ML-r²SCAN gives tetragonal IrSrZn3 (P4/nmm, No. 129) an absorption of a small sphere in water (700 to 1350 nm) of 8.55 μm²/μm³. ML-r²SCAN gives monoclinic Ge3Ir5La6Mg2Zr6 (Cm, No. 8) an absorption of a small sphere in water (700 to 1350 nm) of 5.45 μm²/μm³. ML-r²SCAN predicts that Ca4RhBa3 (Pmm2) has an absorption of a small sphere in water (700 to 1350 nm) of 8.6 μm²/μm³. ML-r²SCAN gives trigonal Fe3Li3MgNa (P-3m1, No. 164) an absorption of a small sphere in water (700 to 1350 nm) of 6.55 μm²/μm³. ML-r²SCAN gives tetragonal NbRh (P4/mmm, No. 123) an absorption of a small sphere in water (700 to 1350 nm) of 4.84 μm²/μm³. ML-r²SCAN predicts that tetragonal CaNi2Ti (P4/mmm, No. 123) has an absorption of a small sphere in water (700 to 1350 nm) of 6.12 μm²/μm³. ML-r²SCAN predicts that monoclinic CMg2Sc6 (C2/m, No. 12) has an absorption of a small sphere in water (700 to 1350 nm) of 6.56 μm²/μm³. ML-r²SCAN gives cubic InLaMgSc (F-43m, No. 216) an absorption of a small sphere in water (700 to 1350 nm) of 4.28 μm²/μm³.